Values estimated by a neural network for materials that may not exist

1L PdS2/ZrSiS interface by ML-r²SCAN+rVV10 -> unrelaxed work of adhesion 0.3 J m-2
1L BiOI/Td-WTe2 interface by ML-r²SCAN+rVV10 -> unrelaxed work of adhesion 0.2 J m-2
1L BiOCl/IrO2(110) interface by ML-r²SCAN+rVV10 -> unrelaxed work of adhesion 0.8 J m-2
1L TiS3/Ru(0001) interface by ML-r²SCAN+rVV10 -> unrelaxed work of adhesion 3.0 J m-2
1L PtTe2/Zr(0001) interface by ML-r²SCAN+rVV10 -> unrelaxed work of adhesion 2.2 J m-2
1L BiOI/As(0001) interface by ML-r²SCAN+rVV10 -> unrelaxed work of adhesion 0.2 J m-2
1L GeS/CuZn(110) interface by ML-r²SCAN+rVV10 -> unrelaxed work of adhesion 0.9 J m-2
1L WSe2/TiSe2 interface by ML-r²SCAN+rVV10 -> unrelaxed work of adhesion 0.3 J m-2
monolayer MoTe2 on Sn(100) by ML-r²SCAN+rVV10 -> unrelaxed work of adhesion 0.4 J m-2
monolayer GaTe on ZrSiSe by ML-r²SCAN+rVV10 -> unrelaxed work of adhesion 0.3 J m-2
monolayer HfS2 on Re(0001) by ML-r²SCAN+rVV10 -> unrelaxed work of adhesion 1.4 J m-2
1L BiOCl/Ru(11-20) interface by ML-r²SCAN+rVV10 -> unrelaxed work of adhesion 0.9 J m-2
1L GaS/Hf(0001) interface by ML-r²SCAN+rVV10 -> unrelaxed work of adhesion 5.5 J m-2
1L PtSe2/Ni(100) interface by ML-r²SCAN+rVV10 -> unrelaxed work of adhesion 1.8 J m-2
monolayer GeS on Ta2Se by ML-r²SCAN+rVV10 -> unrelaxed work of adhesion 0.3 J m-2
1L PtS2/Cr(110) interface by ML-r²SCAN+rVV10 -> unrelaxed work of adhesion 2.6 J m-2
monolayer α-In2Se3 (tetrahedral In down) on Ga(010) by ML-r²SCAN+rVV10 -> unrelaxed work of adhesion 0.5 J m-2
1L h-BN/CoSi2(111) interface by ML-r²SCAN+rVV10 -> unrelaxed work of adhesion 0.3 J m-2
1L PtSe2/Cd(10-10) interface by ML-r²SCAN+rVV10 -> unrelaxed work of adhesion 0.5 J m-2
1L HfS2/TiTe2 interface by ML-r²SCAN+rVV10 -> unrelaxed work of adhesion 0.3 J m-2
1L Bi2Se3/NbC(100) interface by ML-r²SCAN+rVV10 -> unrelaxed work of adhesion 0.7 J m-2
monolayer Bi2Se3 on Cd(0001) by ML-r²SCAN+rVV10 -> unrelaxed work of adhesion 0.5 J m-2
monolayer InSe on V(110) by ML-r²SCAN+rVV10 -> unrelaxed work of adhesion 4.7 J m-2
1L ZrS2/AuAl2(111) interface by ML-r²SCAN+rVV10 -> unrelaxed work of adhesion 1.0 J m-2
1L PtS2/NiSi2(110) interface by ML-r²SCAN+rVV10 -> unrelaxed work of adhesion 0.5 J m-2
monolayer PtTe2 on Au(100) by ML-r²SCAN+rVV10 -> unrelaxed work of adhesion 1.1 J m-2
1L TiS3/HfN(100) interface by ML-r²SCAN+rVV10 -> unrelaxed work of adhesion 3.5 J m-2
monolayer WSe2 on Hf(0001) by ML-r²SCAN+rVV10 -> unrelaxed work of adhesion 1.7 J m-2
1L MoSSe (Se side down)/Pb(100) interface by ML-r²SCAN+rVV10 -> unrelaxed work of adhesion 0.4 J m-2
1L Bi2Se3/Al(110) interface by ML-r²SCAN+rVV10 -> unrelaxed work of adhesion 1.1 J m-2
monolayer ZrSe2 on Re(0001) by ML-r²SCAN+rVV10 -> unrelaxed work of adhesion 1.5 J m-2
monolayer HfS2 on Td-WTe2 by ML-r²SCAN+rVV10 -> unrelaxed work of adhesion 0.3 J m-2